Q: What does ML-DFT-r2SCAN give for PdIr3 (space group Pm-3m, cubic)?
A: The electron-phonon resistivity at 300 K is 11 uOhm cm.

Task: estimate the ML-DFT-HSE06 result for C11H15BF2 (space group P-1, triclinic).
Answer: predicted bandgap 4.4 eV

Task: estimate the ML-r2SCAN+rVV10 result for the (100) La6SnP2Se3 surface (space group C2/m, monoclinic).
Answer: γ_surf 0.7 J/m2

Q: What does ML-HSE06 with spin–orbit coupling give for Al0.5Ga0.5N/Mg0.0625Zn0.9375O on Al0.25Ga0.75N(0001) (remark: this method failed a lab check)?
A: The CBO (second layer − the first layer) is -0.9 eV.

Task: estimate the ML-DFT-r2SCAN result for non-crystalline Si-Mg-Sr-Ta-O (cation ratio Si:Mg:Sr:Ta = 47:38:8:7) (remark: a learned potential made the glass).
Answer: predicted band gap including tail states 4.3 eV

Task: estimate the ML-r2SCAN with HSE06's shift result for non-crystalline Si-Hf-Mg-Ti-O (cation ratio Si:Hf:Mg:Ti = 37:30:18:15) (remark: a learned potential made the glass; this method failed a lab check).
Answer: predicted Tauc optical gap 4.5 eV

Task: estimate the ML-DFT-r2SCAN result for the Pt host with V solute at T = 600 K.
Answer: free energy of solute segregation to grain boundaries 0.0 eV

Q: What does ML-r2SCAN+rVV10 with HSE06 band edges give for BAs(111)B covered by LaTe(100) (remark: this method failed a lab check)?
A: The E_c − E_F at the interface is 1.5 eV.